Estimates for ideal, clean interfaces

[surrogate r2SCAN+rVV10] cubic ScNi2(111) on an orthorhombic RbO(001) substrate (remark: this method failed a lab check: work of separation): work per unit area to separate the interface into two free surfaces = 0.5 J/m²